Surrogate-model predictions for materials that may not exist:

Within ML-r2SCAN+U, Cu3MoO5 [Pm] is found to have an energy of formation of -1.20 eV per atom. Au3In4Te9Zn8 [P-6m2] was studied in ML-r2SCAN, where its energy of formation equals -0.38 eV per atom. Within ML-r2SCAN, Cu3InSc6 [P21/m] is found to have an energy of formation of -0.24 eV per atom. RbBaPuCl6 [P-31c] was studied in ML-r2SCAN+rVV10, where its energy of formation equals -2.57 eV per atom.